# Estimates from a network trained on simulations for possibly hypothetical materials (not simulated directly)

Within ML-r2SCAN+rVV10, a-Al0.58La0.37Y0.05O1.5 (remark: a learned potential made the glass) is found to have a formation energy of -3.48 eV/atom.

Within ML-HSE06 + SOC, the In0.75Ga0.25As0.1875P0.8125/GaSb0.4375As0.5625 heterojunction on a (001) InAs0.625P0.375 substrate (remark: this method failed a lab check) is found to have a hole barrier from the first layer into the second of -0.56 eV.